# Neural-network predictions for real and hypothetical materials (not calculations)

According to ML-r²SCAN+rVV10, Fd-3m SrPd2(111) on I-42d AgInTe2(001), fit 3 (remark: this method failed a lab check) has a work of separation (WoS) of 1.94 J/m2.
At the ML-r²SCAN+rVV10 level, cubic InSb(110) with a cubic CeO2(111) overlayer (remark: this method failed a lab check) shows a work of separation (WoS) of 0.53 J/m2.
At the ML-r²SCAN+rVV10 level, cubic ScPt3(111) with an orthorhombic PtF4(100) overlayer (remark: this method failed a lab check) shows a work of separation (WoS) of 2.84 J/m2.
According to ML-r²SCAN+rVV10, orthorhombic BiTaO4(010) with a monoclinic TaTe2(20-1) overlayer (remark: this method failed a lab check) has a work of separation (WoS) of 0.26 J/m2.
According to ML-r²SCAN+rVV10, Pm-3m SrTiO3(100) on P42/mnm Ti2N(111) (remark: this method failed a lab check) has a work of separation (WoS) of 3.10 J/m2.
According to ML-r²SCAN+rVV10, rosiaite-type PbSb2O6(10-12) with a cubic YN(100) overlayer (remark: this method failed a lab check) has a work of separation (WoS) of 1.49 J/m2.
At the ML-r²SCAN+rVV10 level, trigonal MgAl2C2(0001) with a hexagonal CdSe(0001)A overlayer (remark: this method failed a lab check) shows a work of separation (WoS) of 0.74 J/m2.
According to ML-r²SCAN+rVV10, hexagonal Si3N4(10-10) with an orthorhombic PrScO3(100) overlayer (remark: this method failed a lab check) has a work of separation (WoS) of 2.60 J/m2.